Estimates, from a fitted model

Columns: ML-estimated thermal conductivity [W/(cm K)]; ML-estimated Debye characteristic temperature [K]; ML-estimated ΔH_f [eV/atom]
GdTbGe$_{3}$O$_{9}$ = 0.0312 408 -2.71
MgIn$_{2}$H$_{2}$WO$_{8}$ = 0.0265 406 -2.01
K$_{4}$Ta$_{2}$W$_{5}$O$_{22}$ = 0.0184 307 -2.47
CsLaSiS$_{4}$ = 0.0092 208 -1.74
Cu0.6Tl0.15Ag0.2InTe2 = 0.0115 175 -0.33
HfGeS3 = 0.0194 235 -1.20
MgNi$_{5}$As$_{3}$ = 0.086 325 -0.42
Ba2Ca3Fe4C3S17 = 0.0122 260 -1.06